A fitted model's guesses for possibly hypothetical materials.

Task: estimate the ML-r2SCAN+rVV10 result for amorphous As73Zn14Sn9Ga4 oxide (remark: a learned potential made the glass).
Answer: density 4.5 g cm⁻³

Q: What does ML-r2SCAN give for non-crystalline tantalum-tungsten-boron (15 at.% Ta, 7 at.% W and 78 at.% B) (remark: a learned potential made the glass)?
A: The density is 9.4 g cm⁻³.

Q: What does ML-r2SCAN+rVV10 give for amorphous Ta86Si14 oxide (remark: a learned potential made the glass)?
A: The density is 6.7 g cm⁻³.

Q: What does ML-r2SCAN+rVV10 give for non-crystalline Si26.3Al5Zr4.6B2.3O40.2N21.6 (remark: a learned potential made the glass)?
A: The density is 3.0 g cm⁻³.

Task: estimate the ML-r2SCAN+rVV10 result for non-crystalline B17.5Sr12.5P8.9O61.1 (remark: a learned potential made the glass).
Answer: density 3.2 g cm⁻³

Q: What does ML-r2SCAN give for amorphous iron-cobalt-tantalum-boron (58 at.% Fe, 21 at.% Co, 5 at.% Ta and 16 at.% B) (remark: a learned potential made the glass)?
A: The density is 8.4 g cm⁻³.

Task: estimate the ML-r2SCAN result for amorphous gallium-strontium-boron (75 at.% Ga, 6 at.% Sr and 19 at.% B) (remark: a learned potential made the glass).
Answer: density 5.4 g cm⁻³

Q: What does ML-r2SCAN+rVV10 give for amorphous Ta66Sr34 oxide (remark: a learned potential made the glass)?
A: The density is 6.8 g cm⁻³.

Q: What does ML-r2SCAN+rVV10 give for amorphous Y38Hf36Si26 oxide (remark: a learned potential made the glass)?
A: The density is 6.1 g cm⁻³.

Task: estimate the ML-r2SCAN result for amorphous iron-tantalum-boron (44 at.% Fe, 30 at.% Ta and 26 at.% B) (remark: a learned potential made the glass).
Answer: density 11.4 g cm⁻³

Q: What does ML-r2SCAN+rVV10 give for amorphous Si63Ir23C14 oxide (remark: a learned potential made the glass)?
A: The density is 3.5 g cm⁻³.

Task: estimate the ML-r2SCAN+rVV10 result for amorphous Si68Y32 oxynitride with 58% N (remark: a learned potential made the glass).
Answer: density 3.7 g cm⁻³